Learned estimates of DFT results (not simulated directly):

compound; space group; method; hole effective mass mh* [m_0]
RbScUSe5; Cmcm, no. 63; ML-r2SCAN+rVV10; 1.97
SbSiAs4Te3; P-3, no. 147; ML-DFT-r2SCAN; 0.61
KC2N2I; C2/m, no. 12; ML-r2SCAN+rVV10; 2.02
Ba3Ca3P2N6O2; P213; ML-DFT-r2SCAN; 5.3